{"compound": "WCo4Rh", "space_group": "F-43m", "method": "ML-DFT-r2SCAN", "permittivity at 633 nm (ε2)": 30}
{"compound": "LaRh3B2", "space_group": "C2/m, No. 12", "method": "ML-DFT-r2SCAN", "permittivity at 633 nm (ε2)": 20}
{"compound": "La8SnAs2Pd11Rh2", "space_group": "I-42d", "method": "ML-DFT-r2SCAN", "permittivity at 633 nm (ε2)": 17}
{"compound": "YZn3In3", "space_group": "Pmmn", "method": "ML-DFT-r2SCAN", "permittivity at 633 nm (ε2)": 34}
{"compound": "CrB6Co", "space_group": "P-6m2, No. 187", "method": "ML-DFT-r2SCAN", "permittivity at 633 nm (ε2)": 19}
{"compound": "Pt4AuSi5", "space_group": "P4/mmm, No. 123", "method": "ML-DFT-r2SCAN", "permittivity at 633 nm (ε2)": 18}
{"compound": "Ni3RhTe8", "space_group": "C2/m, No. 12", "method": "ML-r2SCAN+rVV10", "permittivity at 633 nm (ε2)": 22}
{"compound": "LaAuIn2", "space_group": "Ama2, No. 40", "method": "ML-DFT-r2SCAN", "permittivity at 633 nm (ε2)": 26}
{"compound": "Hf7Ti2MnCu3", "space_group": "Cmmm, No. 65", "method": "ML-DFT-r2SCAN", "permittivity at 633 nm (ε2)": 21}
{"compound": "Ca3Ni2Sn3", "space_group": "C2/m, No. 12", "method": "ML-DFT-r2SCAN", "permittivity at 633 nm (ε2)": 13}
{"compound": "Zr2CoPd", "space_group": "P4/mmm", "method": "ML-DFT-r2SCAN", "permittivity at 633 nm (ε2)": 15}
{"compound": "Y2CaTiC", "space_group": "P4/mmm, No. 123", "method": "ML-DFT-r2SCAN", "permittivity at 633 nm (ε2)": 13}
{"compound": "La3Cu2Zn9", "space_group": "Immm, No. 71", "method": "ML-DFT-r2SCAN", "permittivity at 633 nm (ε2)": 22}
{"compound": "Sc2Pd6Ga", "space_group": "R-3m, No. 166", "method": "ML-DFT-r2SCAN", "permittivity at 633 nm (ε2)": 27}
{"compound": "Y3Sn2C2", "space_group": "P21/m", "method": "ML-r2SCAN+rVV10", "permittivity at 633 nm (ε2)": 15}
{"compound": "Ti4ZnC2", "space_group": "Cmcm, No. 63", "method": "ML-DFT-r2SCAN", "permittivity at 633 nm (ε2)": 15}